{"formula": "Mo8Si15", "sg": "I4/mmm", "case": "(001) face", "xc": "ML-DFT (r2SCAN)", "r²SCAN adsorption energy of H [eV]": -0.5}
{"formula": "Y2Ta2C", "sg": "P-3m1", "case": "(0001) surface", "xc": "ML-DFT (r2SCAN)", "r²SCAN adsorption energy of Cl [eV]": -3.3}
{"formula": "WTe", "sg": "Cmmm", "case": "(010) face", "xc": "ML-RPBE", "Cl adsorption energy (RPBE) [eV]": 0.4}
{"formula": "Zr3Li", "sg": "P42/n", "case": "(110) face", "xc": "an ML model of the study of adsorption in HSE06+D4 (starting from r2SCAN's structures)", "O adsorption energy (HSE06+D4) [eV]": -3.2}
{"formula": "Tb2Al", "sg": "Pnma", "case": "(112) surface", "xc": "ML-DFT (r2SCAN)", "r²SCAN adsorption energy of H [eV]": -1.1}
{"formula": "Y5PtCu2", "sg": "I4/mcm", "case": "(102) surface", "xc": "ML-RPBE", "H adsorption energy (RPBE) [eV]": -0.9}
{"formula": "FePd4Ru", "sg": "Pnma", "case": "(210) face", "xc": "ML-DFT (r2SCAN)", "r²SCAN adsorption energy of H [eV]": -0.7}
{"formula": "Ba2NaZn2CoF12", "sg": "P2", "case": "(10-1) surface", "xc": "ML-DFT (r2SCAN)", "r2SCAN-calculated adsorption energy E_ads for CO [eV]": -0.5}
{"formula": "Ru5Si3", "sg": "P63/mcm", "case": "(0001) face", "xc": "ML-BEEF-vdW, on RPBE's structures", "H adsorption energy (BEEF-vdW) [eV]": -0.5}
{"formula": "ordered Mg0.5Zn1.5Pt5Cu9", "sg": "Pmm2", "case": "(111) face", "xc": "ML-RPBE", "OH adsorption energy (RPBE) [eV]": -0.2}
{"formula": "Pb2Rh", "sg": "Pmma", "case": "(001) surface", "xc": "an ML model of the study of adsorption in HSE06+D4 (starting from r2SCAN's structures)", "O adsorption energy (HSE06+D4) [eV]": 1.4}
{"formula": "ZrSn2O6", "sg": "Pnnm", "case": "(011) face", "xc": "an ML model of the study of adsorption in HSE06 (starting from r2SCAN's structures)", "HSE06 adsorption energy of S [eV]": 0.8}